Surrogate-model predictions

Crystal; Symmetry; Case; Theory; Remark; Result
diamond cubic Si; Fd-3m; N at an interstitial site immediately neighbouring a single Na interstitial; ML-estimated HSE06; -; binding energy (positive if they attract) (N_i(+1) + Na_i(+1) → N_i–Na_i(+2)) 0.16 eV
rhombohedral LaAlO3; -; Hf_Al-Mo_Al complex; surrogate HSE06; shallow levels aren't counted; energy of the +4/+3 transition above the valence band top 2.21 eV